| compound | space group | system | method | remark | result |
|---|---|---|---|---|---|
| WInNbO6 | No. 65 | - | ML-r²SCAN | without LO-TO splitting | highest-frequency Γ mode without LO–TO splitting 849 1/cm |
| SnTi7O16 | No. 1 | - | ML-r²SCAN | - | CBM effective mass 3.3 m₀ |
| Co4Ta10Zr3Hf | No. 17 | - | ML-r2SCAN, quasi-harmonic to first order | - | average linear CTE at 300 K (r2SCAN) 6.5 ×10⁻⁶ K⁻¹ |
| Bi3Ba7N2 | No. 65 | (221) face | an ML model of the study of adsorption in HSE06 (starting from r2SCAN's structures) | - | ΔE_H* (HSE06) -0.80 eV |
| ZnS2O6F2 | No. 147 | - | ML-r²SCAN | - | electronic dielectric constant 2.30 |
| SnO2 | No. 205 | (111) face, from the bulk band edges | ML-HSE06 | - | ionization potential 9.31 eV |
| Ga2O2NCl5 | No. 2 | - | ML-r2SCAN+U | - | bulk modulus 9.2 GPa |
| HgCuAgGeTe4 | No. 82 | hydrogen interstitial (H_i) | an ML model of the study of a defect (r2SCAN, against HSE06's band edges) | further charges may be stable | ΔE_f of the defect at midgap under optimal growth conditions for its formation 1.46 eV |
| AgMgPO4 | P-1 | O vacancy | ML-r2SCAN with HSE06 band edges | further charges may be stable | (0/+) thermodynamic transition level above the valence band edge 1.32 eV |
| Ga4AuIrIn2 | No. 38 | - | ML-r²SCAN | - | modulus of elasticity in shear 32.5 GPa |
| K2MgS2 | Ibam | neutral S vacancy, S-rich | ML-r2SCAN+rVV10 | - | E_form 4.72 eV |
| NpAlSrO6 | No. 163 | - | ML-r²SCAN | - | E_form -3.02 eV per atom |